{"formula": "InBa3As3", "sg": "C2/m, #12", "case": "for T = 300 K", "xc": "ML-r²SCAN+rVV10", "lattice thermal conductivity κl in the absence of isotopic disorder [W m-1 K-1]": 0.95}
{"formula": "amorphous S44Ge38Se18", "xc": "ML-r²SCAN with HSE06's shift", "remark": "a learned potential made the glass; this method failed a lab check", "predicted E_Tauc [eV]": 1.78}
{"formula": "SrGa8Sn6Au17", "sg": "I41/amd", "case": "(110) surface", "xc": "ML-r2SCAN", "F adsorption energy (r2SCAN) [eV]": -1.21}
{"formula": "Zn4CaSrAs4", "sg": "P1, #1", "xc": "ML-r2SCAN", "hole eff. mass [m₀]": 0.42}
{"formula": "HfEr2S5", "sg": "Pnma, #62", "xc": "ML-r2SCAN", "conduction-band effective mass [m₀]": 0.73}
{"formula": "Cs4BaBr3Cl3", "sg": "R-3c", "xc": "ML-r²SCAN+rVV10", "hole eff. mass [m₀]": 7.9}
{"formula": "gallium arsenide/Hg0.25Zn0.4375Cd0.3125S heterojunction, (110) orientation, at the in-plane lattice constant of Ge", "xc": "ML-HSE06 + spin-orbit coupling", "remark": "this method failed a lab check", "conduction-band offset (Hg0.25Zn0.4375Cd0.3125S minus GaAs) [eV]": -0.57}
{"formula": "gadolinium orthogallate (110) on top of lithium selenide (110)", "xc": "ML-r²SCAN+rVV10 with HSE06 band edges", "remark": "4f levels left out", "valence-band offset (GdGaO3 minus Li2Se) [eV]": -2.27}
{"formula": "Bi2Zn3Ba2Te2Se6", "sg": "R-3m, #166", "xc": "ML-r²SCAN+rVV10", "remark": "without LO-TO splitting", "maximum zone-center phonon frequency (no LO-TO splitting) [cm-1]": 223}
{"formula": "amorphous Nb2O5-TiO2-La2O3 (37 mol% Nb2O5 and 11.1 mol% La2O3, balance TiO2)", "xc": "ML-r²SCAN+rVV10", "remark": "a learned potential made the glass", "formation energy [eV atom⁻¹]": -3.15}
{"formula": "amorphous Ge55Te38Sc7", "xc": "ML-r²SCAN+D3", "remark": "a learned potential made the glass", "formation energy [eV atom⁻¹]": -0.06}
{"formula": "Ga3Ni2Te4IrPd(010)", "sg": "Pmmm, #47", "xc": "ML-r²SCAN+rVV10", "WF [eV]": 4.78}
{"formula": "GaKO2", "sg": "R-3m, #166", "xc": "ML-r2SCAN", "predicted E_gap [eV]": 3.92}
{"formula": "W5Na4S20", "sg": "P1, #1", "xc": "ML-r2SCAN", "static dielectric constant ε0": 8.3}
{"formula": "K2CaNaS4", "sg": "P2/m", "xc": "ML-r²SCAN+rVV10", "hole eff. mass [m₀]": 2.28}
{"formula": "P in the Ni matrix (T = 650 K)", "xc": "ML-r2SCAN", "grain boundary segregation free energy [eV]": -1.03}